# Predictions of a model fitted to DFT (not simulated directly)

We ran ML-r2SCAN+rVV10 with HSE06 band edges on Im-3m Ta(110) on R-3m RbNdSe2(10-14) (remark: this method failed a lab check; 4f levels left out) and found that its Schottky barrier to the conduction band is 0.27 eV.

We ran ML-r2SCAN+rVV10 with HSE06 band edges on Pm-3m ZrIr3(100) on F-43m HfPdSn(100) (remark: this method failed a lab check) and found that its Schottky barrier to the conduction band is 0.37 eV.

We ran ML-r2SCAN+rVV10 with HSE06 band edges on P63/mmc Be(10-10) on P3221 SiO2(01-11) (remark: this method failed a lab check) and found that its Schottky barrier to the conduction band is 2.97 eV.

We ran ML-r2SCAN+rVV10 with HSE06 band edges on cubic rubidium hexachloroplumbate (111) covered by bcc tungsten (110) (remark: this method failed a lab check) and found that its Schottky barrier to the conduction band is -0.34 eV.